{"compound": "CsAgCaCl4", "space_group": "P21/m", "system": "(10-1) surface, from the bulk band edges", "method": "ML-HSE06", "ionization energy [eV]": 6.65}
{"compound": "(01-2)-oriented ZrTaN3 surface", "space_group": "P1", "system": "from the bulk band edges", "method": "ML-r²SCAN", "ionization energy [eV]": 5.76}
{"compound": "(11-20)-oriented ordered Mg0.8Cd0.2S surface", "space_group": "P3m1", "system": "from the bulk band edges", "method": "ML-HSE06", "ionization energy [eV]": 6.59}
{"compound": "(001)-oriented MnGeS4 surface", "space_group": "P2/m", "system": "from the bulk band edges", "method": "ML-HSE06", "ionization energy [eV]": 6.49}
{"compound": "(100)-oriented LaAsO4 surface", "space_group": "P2_1/c", "system": "from the bulk band edges", "method": "ML-r²SCAN", "ionization energy [eV]": 7.04}
{"compound": "(010)-oriented Ga2HfO5 surface", "space_group": "Cmcm", "system": "from the bulk band edges", "method": "ML-HSE06", "ionization energy [eV]": 8.90}
{"compound": "(203)-oriented Cs5SnP3 surface", "space_group": "Pnma", "system": "from the bulk band edges", "method": "ML-r2SCAN+rVV10", "ionization energy [eV]": 2.09}
{"compound": "Rb2ZrF6", "space_group": "P-3m1", "system": "(01-11) surface, from the bulk band edges", "method": "ML-r²SCAN", "ionization energy [eV]": 9.33}
{"compound": "(11-20)-oriented hexagonal Gd(OH)3 surface", "system": "from the bulk band edges", "method": "ML-r²SCAN", "ionization energy [eV]": 5.73}
{"compound": "Os5As4S6", "space_group": "P21/c", "system": "(001) surface, from the bulk band edges", "method": "ML-HSE06", "ionization energy [eV]": 5.47}
{"compound": "(101)-oriented Gd2OS2 surface", "space_group": "Pnma", "system": "from the bulk band edges", "method": "ML-HSE06", "ionization energy [eV]": 6.72}
{"compound": "(001)-oriented CdIn2SiSb4 surface", "space_group": "I-42m", "system": "from the bulk band edges", "method": "ML-HSE06", "ionization energy [eV]": 4.61}
{"compound": "(001)-oriented Ba3In2O6 surface", "space_group": "I4/mmm", "system": "from the bulk band edges", "method": "ML-HSE06", "ionization energy [eV]": 4.96}
{"compound": "(001)-oriented Bi6MnTe10 surface", "space_group": "Pm", "system": "from the bulk band edges", "method": "ML-HSE06", "ionization energy [eV]": 5.20}
{"compound": "CuTaF8", "space_group": "Immm", "system": "(121) surface, from the bulk band edges", "method": "ML-HSE06", "ionization energy [eV]": 11.43}
{"compound": "(010)-oriented Sm3SbO3 surface", "space_group": "C2/m", "system": "from the bulk band edges", "method": "ML-HSE06", "remark": "4f levels left out", "ionization energy [eV]": 2.81}
{"compound": "(10-11)-oriented ZnGeF6 surface", "space_group": "R-3", "system": "from the bulk band edges", "method": "ML-HSE06", "ionization energy [eV]": 11.89}
{"compound": "(0001)-oriented Ba2GeO4 surface", "space_group": "P-3m1", "system": "from the bulk band edges", "method": "ML-r²SCAN", "ionization energy [eV]": 4.01}
{"compound": "(10-14)-oriented ScBO3 surface", "space_group": "R-3c", "system": "from the bulk band edges", "method": "ML-HSE06", "ionization energy [eV]": 8.42}
{"compound": "(010)-oriented SrCaHf2O6 surface", "space_group": "Pmn2_1", "system": "from the bulk band edges", "method": "ML-HSE06", "ionization energy [eV]": 6.75}
{"compound": "Al2TiO5", "space_group": "Cmcm", "system": "(100) surface, from the bulk band edges", "method": "ML-HSE06", "ionization energy [eV]": 7.59}
{"compound": "Ba2H3Cl", "space_group": "P-3m1", "system": "(10-10) surface, from the bulk band edges", "method": "ML-HSE06", "ionization energy [eV]": 4.40}
{"compound": "(100)-oriented Ag3VF6 surface", "space_group": "P2_1/c", "system": "from the bulk band edges", "method": "ML-r2SCAN+U", "ionization energy [eV]": 5.88}
{"compound": "(010)-oriented SrIn6Sn4S15 surface", "space_group": "P2_1/c", "system": "from the bulk band edges", "method": "ML-HSE06", "ionization energy [eV]": 5.74}
{"compound": "(001)-oriented BaIn2O4 surface", "space_group": "Pnma", "system": "from the bulk band edges", "method": "ML-HSE06", "ionization energy [eV]": 6.20}
{"compound": "(010)-oriented KMoF4 surface", "space_group": "P-1", "system": "from the bulk band edges", "method": "ML-HSE06", "ionization energy [eV]": 4.64}
{"compound": "LaY2Ag3S6", "space_group": "P1", "system": "(10-1) surface, from the bulk band edges", "method": "ML-HSE06", "ionization energy [eV]": 5.67}
{"compound": "(111)-oriented CsVO3 surface", "space_group": "Pbcm", "system": "from the bulk band edges", "method": "ML-HSE06", "ionization energy [eV]": 7.90}
{"compound": "Ca5Se4S", "space_group": "Immm", "system": "(116) surface, from the bulk band edges", "method": "ML-r2SCAN+rVV10", "ionization energy [eV]": 4.97}
{"compound": "(2-1-13)-oriented HgNi2(AsO4)2 surface", "space_group": "R-3", "system": "from the bulk band edges", "method": "ML-r2SCAN+U", "ionization energy [eV]": 7.65}
{"compound": "(210)-oriented Na5Nd4Ge4O16F surface", "space_group": "I-4", "system": "from the bulk band edges", "method": "ML-HSE06", "remark": "4f levels left out", "ionization energy [eV]": 7.11}
{"compound": "(111)-oriented CaLa2Te2Se2 surface", "space_group": "P2/m", "system": "from the bulk band edges", "method": "ML-HSE06", "ionization energy [eV]": 5.39}